A fitted model's guesses for materials that may not exist (not simulated directly).

We ran ML-DFT-HSE06 on InGa2CuSb2Ir6 (#123) and found that its predicted VBM–CBM gap is 0.00 eV.

When TlIn18Bi5S36 (Pm) is calculated with ML-HSEsol, the predicted VBM–CBM gap is 1.94 eV.

We ran ML-PBE0 on Ba2LaMg2Ge2O8(AsO4) (#161) and found that its predicted VBM–CBM gap is 5.70 eV.

We ran ML-HSE06 with spin-orbit coupling on Sn3As2Fe6 (#166) and found that its predicted VBM–CBM gap is 0.00 eV.

When Ba3V2S8 (C2/c) is calculated with ML-HSE06+D3, the predicted VBM–CBM gap is 2.13 eV.

When strontium sulfate (#8) is calculated with ML-DD-r2SCANH, the predicted VBM–CBM gap is 10.11 eV.

We ran ML-DFT-HSE06 on Ba2PdZrO6 (#225) and found that its predicted VBM–CBM gap is 2.78 eV.

When Li4HgSe3 (#38) is calculated with ML-HSEsol, the predicted VBM–CBM gap is 2.22 eV.

We ran ML-G0W0 with spin-orbit coupling on KNa2Ac2LaS6 (P1) and found that its predicted VBM–CBM gap is 4.23 eV.

We ran ML-DD-RSH-CAM with spin-orbit coupling on LiMg4B3N6 (#229) and found that its predicted VBM–CBM gap is 4.78 eV.

We ran ML-DFT-HSE06 on ordered SrZr0.2Ti0.8O3 (#65) and found that its predicted VBM–CBM gap is 3.43 eV.

When Ni17Sn3Pt10Se30 (#166) is calculated with ML-DFT-HSE06, the predicted VBM–CBM gap is 0.00 eV.